ML-DD-r²SCANH with spin-orbit coupling predicts that BOF (space group Pnma) has a predicted energy gap of 11.26 eV. ML-HSE06 gives Fr2CrF8 (space group P-1) a predicted energy gap of 2.12 eV.